Neural-network predictions for known or invented materials

Q: What does ML-RPBE give for the (110) surface of ZrO2 (Pbcn)?
A: The hydrogen adsorption energy calculated with the RPBE functional is 1.13 eV.

Q: What does ML-RPBE give for the GaPtSc (100) surface (Pnma, orthorhombic)?
A: The hydrogen adsorption energy calculated with the RPBE functional is -0.24 eV.

Task: estimate the ML-RPBE result for the (102) surface of Li2EuGeS4 (I-42m).
Answer: ΔE_ads(OOH) at the RPBE level 3.03 eV

Q: What does ML-RPBE give for the SnPdLi4 (021) surface (Cmcm, orthorhombic)?
A: The nitrogen adsorption energy calculated with the RPBE functional is 0.19 eV.

Task: estimate the ML-RPBE result for the Sn3CoPd2 (011) surface (Pnma, orthorhombic).
Answer: hydrogen adsorption energy calculated with the RPBE functional -0.13 eV

Task: estimate the ML model of the study of adsorption in HSE06 (starting from r2SCAN+rVV10's structures) result for the Al2Cr3Sb4Ru3 (103) surface (I4/mmm, tetragonal).
Answer: adsorption energy E_ads of COOH calculated with the HSE06 hybrid functional -1.55 eV

Q: What does an ML model of the study of adsorption in HSE06+D4 (starting from r2SCAN's structures) give for the NiHfSi (111) surface (Pnma, orthorhombic)?
A: The adsorption energy ΔE_S calculated with HSE06+D4 is -2.94 eV.

Q: What does ML-r2SCAN meta-GGA give for the Ta2Si3As (100) surface (P21/m, monoclinic)?
A: The adsorption energy E_ads of S at the r2SCAN level is -1.54 eV.

Q: What does ML-RPBE give for the In3Pt4Sr2 (010) surface (Cmce, orthorhombic)?
A: The nitrogen adsorption energy calculated with the RPBE functional is 1.13 eV.

Task: estimate the ML model of the study of adsorption in HSE06+D4 (starting from r2SCAN's structures) result for the Nb2In4O11 (11-3) surface (P21/c, monoclinic).
Answer: OH adsorption energy (HSE06+D4) 1.20 eV

Q: What does an ML model of the study of adsorption in HSE06 (starting from r2SCAN's structures) give for the CaSrP (10-13) surface (P63/mmc, hexagonal)?
A: The H adsorption energy (HSE06) is -1.00 eV.

Q: What does ML-RPBE give for the CoLa3Si3 (001) surface (P-1, triclinic)?
A: The sulfur adsorption energy calculated with the RPBE functional is -2.60 eV.

Q: What does an ML model of the study of adsorption in HSE06 (starting from r2SCAN+rVV10's structures) give for the Bi2SrTe4 (0001) surface (R-3m, rhombohedral)?
A: The O adsorption energy (HSE06) is 2.31 eV.

Q: What does an ML model of the study of adsorption in HSE06+D4 (starting from r2SCAN's structures) give for the In2SrGeP4 (110) surface (Pmn21, orthorhombic)?
A: The adsorption energy ΔE_Cl calculated with HSE06+D4 is -1.05 eV.

Q: What does ML-RPBE give for the Co5GaNb2Sc8 (211) surface (I-43m, cubic)?
A: The hydrogen adsorption energy calculated with the RPBE functional is -0.94 eV.

Q: What does ML-r2SCAN meta-GGA give for the Pd16Nb6Ge7 (110) surface (Fm-3m, cubic)?
A: The adsorption energy E_ads of H at the r2SCAN level is -0.95 eV.

Q: What does ML-RPBE give for the (0001) surface of MnPdGe (P-62m)?
A: The oxygen adsorption energy calculated with the RPBE functional is -0.28 eV.

Q: What does ML-r2SCAN meta-GGA give for the Ga (110) surface (I-43m, cubic)?
A: The adsorption energy E_ads of C at the r2SCAN level is 3.65 eV.

Q: What does an ML model of the study of adsorption in HSE06+D4 (starting from r2SCAN's structures) give for the (123) surface of BeSrSn2P4 (I-4)?
A: The adsorption energy ΔE_H calculated with HSE06+D4 is -0.57 eV.

Q: What does an ML model of the study of adsorption in HSE06 (starting from r2SCAN's structures) give for the (151) surface of Si5Ge5As12 (Cmcm)?
A: The N adsorption energy (HSE06) is 1.20 eV.

Task: estimate the ML model of the study of adsorption in HSE06+D4 (starting from r2SCAN+rVV10's structures) result for the (001) surface of LaPd2Bi (Pmma).
Answer: CO adsorption energy (HSE06+D4) -0.66 eV

Q: What does an ML model of the study of adsorption in HSE06 (starting from r2SCAN's structures) give for the η-Zn2Hf4N (111) surface?
A: The H adsorption energy (HSE06) is -1.47 eV.

Task: estimate the ML-r2SCAN meta-GGA result for the Ir5CrNi6 (015) surface (Immm, orthorhombic).
Answer: adsorption energy E_ads of H at the r2SCAN level -0.71 eV

Q: What does ML-RPBE give for the (12-2) surface of IrCu3Zn (P21/m)?
A: The ΔE_ads(OH) at the RPBE level is 0.12 eV.